Output of a DFT surrogate for real and hypothetical materials (not simulated directly).

Rb$_2$Zn$_2$ThSeS$_4$ (C2/m), (11$\bar{1}$) slab, from the bulk band edges
functional: ML-HSE06
ionization energy: 5.38 eV

TiMnF$_6$ (P4$_2$/mcm), (102) slab, from the bulk band edges
functional: ML-HSE06
ionization energy: 8.27 eV